Estimates for ideal, clean interfaces

When hexagonal TiB$_2$ (0001) on a tetragonal Pr$_2$O$_2$Te (101) substrate is calculated with ML-predicted r2SCAN+rVV10 (remark: this method failed a lab check: work of separation), the work per unit area to separate the interface into two free surfaces is 1.85 J m⁻². When cubic NiAl (110) on an AlB2-type ThNi$_2$ (10$\bar{1}$1) substrate is calculated with ML-predicted r2SCAN+rVV10, the work per unit area to separate the interface into two free surfaces is 2.89 J m⁻². We ran ML-predicted r2SCAN+rVV10 on cubic CsCl (110) on a rhombohedral RbHoS$_2$ (10$\bar{1}$4) substrate and found that its work per unit area to separate the interface into two free surfaces is 0.4 J m⁻². We ran ML-predicted r2SCAN+rVV10 on tetragonal MnIr (110) on a tetragonal TiAl$_3$ (112) substrate and found that its work per unit area to separate the interface into two free surfaces is 4.23 J m⁻². When hexagonal ScB$_2$ (10$\bar{1}$1) on a hexagonal Ru$_7$B$_3$ (10$\bar{1}$0) substrate is calculated with ML-predicted r2SCAN+rVV10, the work per unit area to separate the interface into two free surfaces is 4.32 J m⁻². When P42/mnm GeO2(110) on Pm-3m CsBr(110) is calculated with ML-predicted r2SCAN+rVV10, the work per unit area to separate the interface into two free surfaces is 0.58 J m⁻². When P-6m2 LiPd(10-11) on Pnma Co2Si(101) is calculated with ML-predicted r2SCAN+rVV10, the work per unit area to separate the interface into two free surfaces is 3.06 J m⁻². When cubic TbHg (100) on a cubic ZrRh$_3$ (100) substrate is calculated with ML-predicted r2SCAN+rVV10, the work per unit area to separate the interface into two free surfaces is 4.06 J m⁻².